Read every value below as a machine-learned estimate of what the stated method would give, not as a calculation or measurement. Some random noise has been added.

For an interface holding a sheet density of 2.2e14 S atoms per cm² between Mo(110) and tetragonal zirconia-structured ZrO<sub>2</sub>(001) (remark: this method failed a lab check: a work of adhesion's change between two substrates), the ML-estimated r2SCAN+rVV10 impurity-modified work of separation is 1.5 J/m².
For an added Zn atom on top of the layer in the first coordination shell of an empty S lattice site in 1L-WS<sub>2</sub> (remark: all defects neutral), the pairwise binding energy expected from ML-estimated HSE06 is 3.0 eV.
Our ML-estimated HSE06 estimate of the binding energy for neutral defects (energy cost of separating the pair) for Re on Si's site next to interstitial Na in zinc-blende SiGe (F-43m, an ordered alloy) is about 1.7 eV.
The entry for a pair made of carbon at an interstitial site and nickel at an interstitial site in alpha-GaN records the ML-estimated HSE06 pair binding energy for neutral defects (isolated defects minus complex) as 3.2 eV.
Question: For a single Hf interstitial placed at the Os (hcp)-on-Si(111) interface (remark: an idealized interface), what is the interfacial dopant segregation energy in ML-estimated r2SCAN? Answer: -2.9 eV.
What does ML-estimated r2SCAN give for the bulk-to-interface transfer energy (dopant energy at the best interface site minus that in the semiconductor) of S occupying one Si site at the junction of Gd<sub>3</sub>Si<sub>5</sub> (AlB2 type with ordered vacancies) and SiGe(001) (remark: an idealized interface)? -4.76 eV.
We consider an overlayer of TiN(001) on YTaO<sub>4</sub>(010) with S at a coverage of 0.17 ML at the buried interface (remark: not checked against measurements), for which the ML-estimated r2SCAN relaxed work of adhesion is about 0.13 J/m².
ML-estimated r2SCAN | Cu(001) on TiSi-ended Ti<sub>5</sub>Si<sub>3</sub>(0001) with N at a dose of 5.2e14 cm^-2 between them (remark: not checked against measurements) | relaxed separation energy per unit area | about 2.0 J/m²
The ML-estimated HSE06 number for the pairing energy for neutral defects (isolated defects minus complex) of Ti on Ge's site next to interstitial vanadium in diamond-cubic Ge (Fd-3m) is 1.62 eV.
Evaluating the pairing energy for neutral defects (isolated defects minus complex) for Ni on Si's site next to interstitial Cu in ZrSiO4 (I41/amd) with ML-estimated HSE06 gives 5.6 eV.
